Machine-learning estimates, not calculations

hexagonal Nb2GaC(0001) on top of α-Al(100); ML-estimated r2SCAN+rVV10; work per unit area to separate the interface into two free surfaces 4.1 J/m²
rhombohedral NiS(02-21) on top of trigonal MgBr2(0001); ML-estimated r2SCAN+rVV10 (remark: this method failed a lab check: work of separation); work per unit area to separate the interface into two free surfaces 0.2 J/m²
tetragonal Mo2N(001) on top of tetragonal InGaSb2(001) [zincblende (100)]; ML-estimated r2SCAN+rVV10 (remark: this method failed a lab check: work of separation); work per unit area to separate the interface into two free surfaces 2 J/m²
Immm Nb3B4(001) on Fm-3m NiSi2(111); ML-estimated r2SCAN+rVV10; work per unit area to separate the interface into two free surfaces 4 J/m²